* hexagonal iron titanium silicide (FeTiSi) (P$\bar{6}$2m): ML-r2SCAN ρ(300 K) 83 micro-ohm cm
* AsSeS (C2): ML-r2SCAN+D4 K$_{0}$ 14.0 GPa
* hexagonal tantalum gallium carbide (Ta$_{2}$GaC) (P6$_{3}$/mmc): ML-r2SCAN ρ(300 K) 18.7 micro-ohm cm
* non-crystalline ZnInSiMgO$_{x}$ (Zn:In:Si:Mg = 38:26:24:12): ML-r2SCAN+rVV10 (remark: a learned potential made the glass) elastic modulus 95 GPa